Surrogate-model predictions

* zinc-blende ZnS, Se atom occupying a S site paired with interstitial O: ML-predicted HSE06 binding energy of the pair in charge state +2 0.07 eV
* wurtzite GaN, nearest-neighbour pair of a vacant N site and the Li_i defect: ML-HSE06 binding energy, neutral complex from neutral partners 1.3 eV
* diamond-cubic Ge (space group Fd-3m), O-on-Ge substitution paired with one Co atom in an interstitial position at nearest-neighbour distance: estimated HSE06 binding energy (positive if they attract) (O_Ge(0) + Co_i(+1) → O_Ge–Co_i(+1)) 0.92 eV
* HfSiO4 (space group I41/amd), Se replacing an O atom next to interstitial H: estimated HSE06 binding energy (positive if they attract) (Se_O(+2) + H_i(+1) → Se_O–H_i(+3)) -0.32 eV
* α-Al2O3, C_O-In_Al pair: estimated HSE06 binding energy (positive if they attract) (Fermi level at mid-gap) 0.5 eV
* cubic BN, carbon at a boron site beside substitutional arsenic on the nitrogen sublattice: surrogate HSE06 binding energy for all-neutral constituents 1.31 eV
* β-Ga2O3, interstitial Ga next to interstitial Ni: estimated HSE06 binding energy at E_F = mid-gap -1.31 eV
* InGaZnO4 (space group P2/m), complex of Fe at a site normally held by In and an extra In atom between lattice sites at nearest-neighbour separation, an ordered alloy: ML-HSE06 complex binding energy, Fe_In(0) + In_i(+3) → Fe_In–In_i(+3) 0.9 eV
* beta-Si3N4, nearest-neighbour pair of Ag at a site normally held by Si and a vacancy on the Si sublattice: surrogate HSE06 stabilization energy of the pair in Ag_Si(-1) + v_Si(0) → Ag_Si–v_Si(-1) 2.32 eV
* monoclinic HfO2, nearest-neighbor pair of a N atom at an interstitial site and In at a Hf site: surrogate HSE06 energy released by the reaction In_Hf(0) + N_i(+3) → In_Hf–N_i(+3) 0.9 eV
* wurtzite ZnO (space group P63mc), one N atom in an interstitial position and the H_i defect side by side: ML-estimated HSE06 binding energy associated with H_i(+1) + N_i(0) → H_i–N_i(+1) 0.74 eV
* 4H-SiC (space group No. 186), complex of Te on the Si site and vanadium on the Si site: estimated HSE06 binding energy of the complex for Te_Si⁺¹ + vanadium_Si⁻¹ -> (Te_Si-vanadium_Si)⁰ (positive means attraction) 0.85 eV